# Estimates from a network trained on simulations for materials that may not exist (not first-principles results)

* LaGd2U3Cr3O18 (space group P1): ML-r²SCAN+U shear modulus of elasticity 80 GPa
* Ca3FeNb2O9 (space group P-3m1): ML-DFT (r2SCAN) shear modulus of elasticity 69 GPa
* LiMnPo2 (space group Pnnm): ML-DFT (r2SCAN) shear modulus of elasticity 16 GPa
* Li3Ca2US6 (space group C2/m): ML-r²SCAN+rVV10 shear modulus of elasticity 30 GPa